Surrogate-model predictions for real and hypothetical materials (not simulated directly).

At the ML-r²SCAN+U and HSE06 level, Hf₃CrIn₄Cu₃F₂₂ in No. 1 shows a strongest IR peak position of 491 cm^-1.

At the ML-r2SCAN level, sodium zinc ruthenium oxide (Na₂ZnRuO₄) in No. 2 shows an isochoric specific heat capacity (298 K) of 0.577 kJ/(kg K).